These calculated values have been blurred a little, so none is exact

approximate HSE06 run on monoclinic HfO2 (space group P21/c), indium in place of one hafnium atom next to silicon on the hafnium site finished: transition level above valence band (0/-1) = 1.23 eV